Output of a DFT surrogate for known or invented materials (not first-principles results)

Calculations on CaSi3 [Pm] with ML-r2SCAN meta-GGA yield a predicted band gap of 0.00 eV.

With ML-r2SCAN meta-GGA, we obtain for YZn7N2 [Pm-3m] a plasma frequency of 4.48 eV.

Calculations on the Mn5Si2(151) surface [Cmcm] with ML-r2SCAN meta-GGA yield a surface energy of 1.66 J/m².

Calculations on Ti2O3F2 [C2] with ML-r2SCAN meta-GGA yield a mean electron mass of 1.69 electron masses.

Calculations on the VPd4Pt3(112) surface [I4/mmm] with ML-r2SCAN meta-GGA yield a work function of 4.81 eV.

With ML-r2SCAN meta-GGA, we obtain for Ca6Au2Si9 [Fmmm] a plasma frequency of 2.73 eV.

With ML-r2SCAN with HSE06 band edges, we obtain for H in an interstitial position in Lu2Ti4O11 [C2/c] (remark: further charges may be stable) a transition level above valence band (+1/0) of 4.02 eV.

With ML-r2SCAN+rVV10, we obtain for La5Ag5Se6S4 [I4/m] (calculated at 300 K) an isotopically pure lattice thermal conductivity of 0.78 W/(m K).

With ML-r2SCAN meta-GGA, we obtain for the CuPd4O5(110) surface [P4_2/m] a work function of 5.28 eV.

Calculations on VFeAs4O10 [P21/c] with ML-r2SCAN+U yield a mean electron mass of 24.5 electron masses.

Calculations on Pd(100)/single-layer Sb2Te3 with ML-r2SCAN+rVV10 yield a unrelaxed work of separation of 2.36 J/m².

Calculations on the Ti3Co2In3(20-21) surface [P-62m] with ML-r2SCAN meta-GGA yield a work function of 4.23 eV.